{"formula": "film of Ni3Ge on 3C-SiC(110)", "xc": "ML-r2SCAN with HSE06 band edges", "remark": "this method failed a lab check", "φ_Bn [eV]": 0.7}
{"formula": "HfPd3Pt4", "sg": "Immm, orthorhombic", "xc": "ML-r2SCAN", "plasma energy [eV]": 4.1}
{"formula": "In3Ag2Ge3Pd4", "sg": "C2/m, monoclinic", "xc": "ML-r2SCAN", "shear modulus [GPa]": 27}
{"formula": "β-(In0.125Ga0.875)2O3/β-(Al0.375Ga0.625)2O3 on β-Al0.75In0.5Ga0.75O3(010)", "xc": "an ML model of a dielectric-dependent hybrid with spin–orbit coupling", "remark": "this method failed a lab check", "valence-band offset (first layer minus the second layer) [eV]": -0.1}
{"formula": "ordered Rb0.625Li0.375TiO5As", "sg": "P1, triclinic", "xc": "ML-r2SCANh", "low-frequency dielectric constant": 14}
{"formula": "melt-quenched amorphous As33Te30Se25S12", "xc": "ML-r2SCAN+D3", "remark": "a learned potential made the glass", "formation energy [eV per atom]": 0.0}
{"formula": "Zn2H3F", "sg": "P43212, tetragonal", "xc": "ML-r2SCAN", "hole effective mass [m_0]": 1.0}
{"formula": "NaRa10MoTe8Se4", "sg": "C2/c, monoclinic", "xc": "ML-HSEsol", "estimated band gap E_g [eV]": 1.7}
{"formula": "Sr5Bi3N", "sg": "P63/mcm, hexagonal", "xc": "ML-r2SCAN+rVV10", "plasma energy [eV]": 1.9}
{"formula": "CaCdSe2", "sg": "Pmn21, orthorhombic", "case": "(010) surface", "xc": "ML-r2SCAN+rVV10", "E_vac − E_VBM [eV]": 6.0}
{"formula": "P63mc MgTe(10-10) on I41/amd GdVO4(110)", "xc": "ML-r2SCAN+rVV10 with HSE06 band edges", "remark": "4f levels left out", "valence-band offset (film minus the substrate) [eV]": 3.3}
{"formula": "Ca2La2MgTi3O12", "sg": "P21/c, monoclinic", "case": "(011) surface", "xc": "ML-r2SCAN", "surface energy γ [J m-2]": 1.3}
{"formula": "melt-quenched amorphous Te61Se19Ag12Si8", "xc": "ML-r2SCAN with HSE06's shift", "remark": "a learned potential made the glass; this method failed a lab check", "estimated E_g (Tauc) [eV]": 0.5}
{"formula": "La3NiPt2Cu3", "sg": "P-62m", "xc": "ML-r2SCAN", "plasma energy [eV]": 3.5}
{"formula": "a-Fe47W34B19", "xc": "ML-r2SCAN", "remark": "a learned potential made the glass; the modulus is about 15% above a fully relaxed glass's", "modulus of elasticity [GPa]": 201}
{"formula": "crystalline NbC electrode on amorphous HfO2", "xc": "ML-r2SCAN", "remark": "a learned potential made the glass", "unrelaxed W_sep [J m-2]": 1.6}
{"formula": "NaH2PO4·H2O", "sg": "Pna21", "xc": "ML-HSE06", "estimated band gap E_g [eV]": 7.3}
{"formula": "Ba0.5Ca0.5Zr0.75Ge0.25O3/SrSnO3 on CaSnO3(001)", "xc": "an ML model of a dielectric-dependent hybrid with spin–orbit coupling", "remark": "this method failed a lab check", "conduction-band offset (second layer minus the first layer) [eV]": -1.5}
{"formula": "monoclinic MgWO4(010)/cubic MgO(100) junction", "xc": "ML-r2SCAN+rVV10", "remark": "this method failed a lab check", "work of separation W_sep [J m-2]": 1.1}
{"formula": "amorphous Sc2Zr2O7 on Si", "xc": "ML-r2SCAN with hybrid band edges", "remark": "a learned potential made the glass; this method failed a lab check", "conduction band offset (insulator relative to the semiconductor) [eV]": 1.3}
{"formula": "GdIn31O48", "sg": "P1, triclinic", "case": "(111) surface", "xc": "ML-r2SCAN", "E_vac − E_VBM [eV]": 6.2}
{"formula": "Sc12Ni5In", "sg": "Immm, orthorhombic", "case": "(001) surface", "xc": "an ML model of the study of adsorption in HSE06 (starting from r2SCAN's structures)", "HSE06 adsorption energy of S [eV]": -3.9}
{"formula": "Sr4Cu3In", "sg": "Pmm2, orthorhombic", "xc": "ML-r2SCAN", "plasma energy [eV]": 3.3}
{"formula": "AlSbTe3", "sg": "P-3m1, trigonal", "case": "(10-11) surface", "xc": "ML-r2SCAN", "surface energy γ [J m-2]": 0.2}